# Predictions of a model fitted to DFT for possibly hypothetical materials (not simulated directly)

Q: What does ML-r²SCAN+rVV10 with HSE06 band edges give for F on Te's site in TlLuTe2 in R-3m (remark: further charges may be stable)?
A: The transition level above valence band (+1/0) is 0.64 eV.

Q: What does ML-r²SCAN with HSE06 band edges give for the P$_\text{Si}$ defect in silicon(IV) oxide in P3$_2$21 (remark: further charges may be stable)?
A: The transition level above valence band (+1/0) is 5.97 eV.

Q: What does ML-r²SCAN with HSE06 band edges give for the Ge$_\text{S}$ defect in BaS$_{10}$ in Cmc2$_1$ (remark: further charges may be stable)?
A: The transition level above valence band (+1/0) is 0.67 eV.

Q: What does ML-r²SCAN+rVV10 with HSE06 band edges give for substitutional Ni on the Mg site (Ni_Mg) in Cu2MgSiTe4 in I-42m (remark: further charges may be stable)?
A: The transition level above valence band (+1/0) is 0.01 eV.

Task: estimate the ML-r²SCAN with HSE06 band edges result for Sn on In's site in InGaP2 in R3m (remark: further charges may be stable).
Answer: transition level above valence band (+1/0) 1.50 eV

Task: estimate the ML-r²SCAN with HSE06 band edges result for the Cr$_\text{Ca}$ defect in Ca$_3$CrO$_4$ in Pmmm (remark: further charges may be stable).
Answer: transition level above valence band (+1/0) 1.51 eV

Task: estimate the ML-DD-RSH-CAM result for the Cu$_\text{i}$ defect in TiSnO$_4$ in I4$_1$md (remark: further charges may be stable).
Answer: transition level above valence band (+1/0) 4.04 eV

Q: What does ML-DD-RSH-CAM give for Sn on In's site in Na3Tm2InSe6 in C2/m (remark: further charges may be stable; 4f levels left out)?
A: The transition level above valence band (+1/0) is 1.49 eV.